monoclinic C₇H₇BrO [P2₁] was studied in ML-HSE06, where its estimated band gap equals 4.4 eV. Cs2Cd2Te3 [C2/c] was studied in ML-HSE06, where its estimated band gap equals 2.2 eV. monoclinic Cs₂GaGe₂BO₈ [Cc] was studied in ML-HSE06, where its estimated band gap equals 5.4 eV. Within ML-HSE06, Cr2Sn3Ge2Pt2O16 [P-1] is found to have an estimated band gap of 2.0 eV. trigonal Mg₄W₂O₉ [P3̄c1] was studied in ML-HSEsol, where its estimated band gap equals 1.4 eV. NiPdO3 [Ibca] was studied in ML-HSE06, where its estimated band gap equals 1.6 eV. Within ML-DD-r2SCANH with spin-orbit coupling, orthorhombic CaSi₂S₅ [Cmce] is found to have an estimated band gap of 4.5 eV. Within ML-HSE06, triclinic Li₄PdO₄ [P1̄] is found to have an estimated band gap of 2.5 eV. triclinic AgGeBr₃ [P1] was studied in ML-HSE06, where its estimated band gap equals 3.2 eV. Within ML-G0W0 with spin-orbit coupling, InHfP2 [I-42d] is found to have an estimated band gap of 0.6 eV. Within ML-HSE06, Pd7WSi8O28 [P1] is found to have an estimated band gap of 1.6 eV. Within ML-HSE06, triclinic MgAl₂SeS₂O [P1̄] is found to have an estimated band gap of 4.0 eV. Within ML-HSE06, orthorhombic MgGeSeO [Pmc2₁] is found to have an estimated band gap of 1.6 eV. monoclinic AsO(VO₄) [C2/c] was studied in ML-QSGW, where its estimated band gap equals 5.0 eV. Within ML-HSE06, tetragonal ZrSnNb₂O₈ [P4̄2₁m] is found to have an estimated band gap of 2.6 eV. ZnTc2O8 [P-3] was studied in ML-HSE06, where its estimated band gap equals 4.4 eV. monoclinic K₃Al₂As₃ [Cm] was studied in ML-HSE06, where its estimated band gap equals 1.9 eV. Within ML-HSE06, triclinic C₁₈H₁₇Se₃O₂ [P1̄] is found to have an estimated band gap of 1.7 eV. monoclinic AgZnGaSe₃ [Cm] was studied in ML-GW (G0W0@r2SCAN), where its estimated band gap equals 1.2 eV. Within ML-G0W0 with spin-orbit coupling, orthorhombic BaMgSe₂ [Cmcm] is found to have an estimated band gap of 3.5 eV. Within ML-HSE06, tetragonal Ba₃TeO₆ [P4/mnc] is found to have an estimated band gap of 4.8 eV. Within ML-DD-RSH-CAM with spin-orbit coupling, tetragonal Zn₂TeS [P4̄m2] is found to have an estimated band gap of 2.1 eV. Within ML-DD-RSH-CAM, cubic Na₃OBr [Pm3̄m] is found to have an estimated band gap of 5.3 eV. tetragonal NaGaMo₂O₈ [I4̄] was studied in ML-HSE06, where its estimated band gap equals 4.8 eV.